W2C3 in No. 8 / ML-r2SCAN / C_abs/V of a small sphere in water (700–1350 nm) 4.4 μm²/μm³
CaPt4Al in Cmmm / ML-r2SCAN / C_abs/V of a small sphere in water (700–1350 nm) 4.7 μm²/μm³
V2Cu3Mo6Rh14 in No. 166 / ML-r2SCAN / C_abs/V of a small sphere in water (700–1350 nm) 2.4 μm²/μm³
CaYCuAu in Amm2 / ML-r2SCAN / C_abs/V of a small sphere in water (700–1350 nm) 4.8 μm²/μm³